A fitted model's guesses (not calculations)

With ML-HSE, we obtain for the (0001) surface of Sr2Zn2Sb2Se (P63/mmc) (from the bulk band edges) an electron affinity of 3.30 eV.
Calculations on the (110) facet of Zn2InTaP4 (Pmn21, #31) (from the bulk band edges) with ML-HSE yield an electron affinity of 3.64 eV.